Calculated results with some random noise added

Compound, Symmetry, Case, Theory, Remark, Energy of the +2/+1 transition above the valence band top [eV]
monoclinic HfO2, P21/c, C-on-O substitution directly beside C substituting for O, approximate HSE06, a level of C_O–C_O may be missing, 3.5